These calculated values have been blurred a little, so none is exact

| formula | space group | case | method | remark | result |
|---|---|---|---|---|---|
| alpha-Al2O3 | - | H_i-V_Al | approximate HSE06 hybrid DFT | the host may rearrange around v_Al–H_i(+2); the host may rearrange around v_Al(+1); v_Al can rearrange into a lower defect | association energy (V_Al (q = +1) + H_i (q = +1) -> (V_Al-H_i) (q = +2), energy released on pairing) 1.43 eV |
| 3C-SiC | - | B_C-Al_Si | approximate HSE06 hybrid DFT | - | association energy (Fermi level in the middle of the gap, energy released on pairing) 0.25 eV |
| ZrHfO4 | Pc | V_O-Ga_Hf, ordered alloy | approximate HSE06 hybrid DFT | - | association energy (Ga_Hf (q = -1) + V_O (q = -2) -> (Ga_Hf-V_O) (q = -3), energy released on pairing) 1.22 eV |
| tetragonal TiSrO3 | - | H_i-Na_Sr | approximate HSE06 hybrid DFT | sensitive to the host's soft mode; the perfect host can distort, which the reference lacks | association energy (neutral defects, energy released on pairing) 2.51 eV |
| α-SnO | P4/nmm | Ga on Sn's site next to N on O's site | approximate HSE06 hybrid DFT | - | association energy (neutral defects, energy released on pairing) 0.35 eV |
| monoclinic ZrO2 | P21/c | Sr_Zr-Nb_Zr | approximate HSE06 hybrid DFT | the host may rearrange around Nb_Zr–Sr_Zr(+2); a lower state of Nb_Zr–Sr_Zr(+2) may be missing; the host may rearrange around Sr_Zr(0) | association energy (Nb_Zr (q = +1) + Sr_Zr (q = 0) + h⁺ -> (Nb_Zr-Sr_Zr) (q = +2), energy released on pairing) 0.35 eV |
| h-BN | P63/mmc | N_B-B_N | approximate HSE06 hybrid DFT | B_N(+1) may not be converged; N_B(+2) may not be converged | association energy (Fermi level at the valence band maximum, energy released on pairing) 4.88 eV |
| rutile (TiO2) | - | Nb_Ti-F_O | approximate HSE06 hybrid DFT | sensitive to the host's soft mode | (+/0) level relative to the valence band maximum 3.09 eV |
| NiSi | Pnma | P migration by the vacancy mechanism, orthorhombic, on Si's site, paired with a vacancy of Si | approximate r2SCAN meta-GGA | - | E_m (along [0 1 0] and possibly other directions) 1.24 eV |
| β-Si3N4 | P63/m | Ti_Si-C_Si | approximate HSE06 hybrid DFT | - | association energy (C_Si (q = 0) + Ti_Si (q = -1) -> (C_Si-Ti_Si) (q = -1), energy released on pairing) 0.6 eV |
| zinc-blende SiGe | F-43m | Si vacancy, an ordered alloy | approximate HSE06 hybrid DFT | at or just beyond a band edge in HSE06 | (2+/+) level's depth below the conduction band minimum 1.34 eV |
| monoclinic HfO2 | - | N_O-In_Hf | approximate HSE06 hybrid DFT | - | association energy (In_Hf (q = -1) + N_O (q = -1) -> (In_Hf-N_O) (q = -2), energy released on pairing) -0.46 eV |